the interface between W(110) and SiC(11−20) (4H type) was studied in ML-r2SCAN+rVV10 (remark: this method failed a lab check), where its work of separation equals 4.0 J/m². Within ML-r2SCAN+rVV10, the interface between CuZn(110) and rutile-type MgF2(101) (remark: this method failed a lab check) is found to have a work of separation of 0.4 J/m². the interface between Ir(111) and MnP-type NiSi(111) was studied in ML-r2SCAN+rVV10 (remark: this method failed a lab check), where its work of separation equals 4.2 J/m². Within ML-r2SCAN+rVV10, the interface between Ta(110) and FeB-type TiSi(110) (remark: this method failed a lab check) is found to have a work of separation of 3.8 J/m². the interface between Na(110) and B-type pentoxide-type Nb2O5(111) was studied in ML-r2SCAN+rVV10 (remark: this method failed a lab check), where its work of separation equals 1.2 J/m². Within ML-r2SCAN+rVV10, Ca(111) on CaMoO4(001) (scheelite structure) (remark: this method failed a lab check) is found to have a work of separation of 1.7 J/m². Within ML-r2SCAN+rVV10, the interface between Be(0001) and SiC(110) (zinc blende type) (remark: this method failed a lab check) is found to have a work of separation of 2.8 J/m². the interface between Cd(0001) and Y-terminated aluminium diboride-type YB2(11−21) was studied in ML-r2SCAN+rVV10 (remark: this method failed a lab check), where its work of separation equals 1.6 J/m². the interface between Cu(111) and Sr-terminated cubic perovskite-type SrMoO3(001) was studied in ML-r2SCAN+rVV10 (remark: this method failed a lab check), where its work of separation equals 1.3 J/m². Within ML-r2SCAN+rVV10, the interface between Bi(0001) and ζ-Fe2N-type Mo2C(110) (remark: this method failed a lab check) is found to have a work of separation of 2.0 J/m². Pd(111) on La2O3(0001) (A-type sesquioxide structure) was studied in ML-r2SCAN+rVV10 (remark: this method failed a lab check), where its work of separation equals 1.3 J/m². Sr(001) on N-ended Ta2N(11−21) (ε-Fe2N structure) was studied in ML-r2SCAN+rVV10 (remark: this method failed a lab check), where its work of separation equals 1.5 J/m². the interface between Nb(110) and ThH2-type Pt2Si(101) was studied in ML-r2SCAN+rVV10 (remark: this method failed a lab check), where its work of separation equals 3.9 J/m². Within ML-r2SCAN+rVV10, the interface between CuAu(101) and Sr-terminated cubic perovskite-type SrVO3(001) (remark: this method failed a lab check) is found to have a work of separation of 1.1 J/m². Within ML-r2SCAN+rVV10, Na(110) on Si2N2O(010) (sinoite structure) (remark: this method failed a lab check) is found to have a work of separation of 1.5 J/m². Within ML-r2SCAN+rVV10, Al(111) on LiYF4(112) (scheelite structure) (remark: this method failed a lab check) is found to have a work of separation of 0.3 J/m². the interface between Au(111) and C-terminated antiperovskite-type Ti3AlC(111) was studied in ML-r2SCAN+rVV10 (remark: this method failed a lab check), where its work of separation equals 3.1 J/m². Within ML-r2SCAN+rVV10, the interface between Ca(111) and matlockite-type LaOCl(001) (remark: this method failed a lab check) is found to have a work of separation of 0.4 J/m². the interface between Ni(001) and anti-anatase-type Mo2N(100) was studied in ML-r2SCAN+rVV10 (remark: this method failed a lab check), where its work of separation equals 4.0 J/m². the interface between Ni(001) and Mg-terminated cubic perovskite-type KMgF3(001) was studied in ML-r2SCAN+rVV10 (remark: this method failed a lab check), where its work of separation equals 0.7 J/m². Within ML-r2SCAN+rVV10, the interface between Re(0001) and calcite-type MgCO3(10−14) (remark: this method failed a lab check) is found to have a work of separation of 0.6 J/m². Within ML-r2SCAN+rVV10, the interface between Zr(0001) and Ta-terminated TaN(0001) (ε-TaN type) (remark: this method failed a lab check) is found to have a work of separation of 5.0 J/m². the interface between Li(110) and scheelite-type BaWO4(101) was studied in ML-r2SCAN+rVV10 (remark: this method failed a lab check), where its work of separation equals 0.7 J/m². Within ML-r2SCAN+rVV10, Pt(111) on Zr-ended CaZrO3(010) (orthorhombic perovskite structure) (remark: this method failed a lab check) is found to have a work of separation of 1.6 J/m². Within ML-r2SCAN+rVV10, the interface between La(001) and B-terminated aluminium diboride-type AlB2(10−14) (remark: this method failed a lab check) is found to have a work of separation of 2.9 J/m². the interface between Ta(110) and B-type pentoxide-type Ta2O5(110) was studied in ML-r2SCAN+rVV10 (remark: this method failed a lab check), where its work of separation equals 2.1 J/m². Ag(111) on TiN(110) (rock salt structure) was studied in ML-r2SCAN+rVV10 (remark: this method failed a lab check), where its work of separation equals 2.0 J/m². Within ML-r2SCAN+rVV10, the interface between Ni(001) and SiC(11−20) (4H type) (remark: this method failed a lab check) is found to have a work of separation of 3.6 J/m². the interface between Ca(111) and rock salt-type SrO(110) was studied in ML-r2SCAN+rVV10 (remark: this method failed a lab check), where its work of separation equals 1.4 J/m². the interface between CoAl(110) and M′-fergusonite-type YTaO4(−111) was studied in ML-r2SCAN+rVV10 (remark: this method failed a lab check), where its work of separation equals 1.1 J/m². the interface between Cd(0001) and matlockite-type LaOCl(001) was studied in ML-r2SCAN+rVV10 (remark: this method failed a lab check), where its work of separation equals 0.3 J/m². Tl(0001) on ZnTiO3(0001) (ilmenite structure) was studied in ML-r2SCAN+rVV10 (remark: this method failed a lab check), where its work of separation equals 0.7 J/m².